CaSn3 on a Si (110) substrate by ML-r2SCAN with HSE06 band edges (remark: this method failed a lab check) => n-SBH 0.66 eV
BaSi6 on a 4H-SiC (000-1) substrate by ML-r2SCAN with HSE06 band edges (remark: this method failed a lab check) => n-SBH 1.56 eV
Ca2In on diamond(111) by ML-r2SCAN with HSE06 band edges (remark: this method failed a lab check) => n-SBH 4.10 eV
Ni on an AlGaAs2 (110) substrate by ML-r2SCAN with HSE06 band edges (remark: this method failed a lab check) => n-SBH 0.85 eV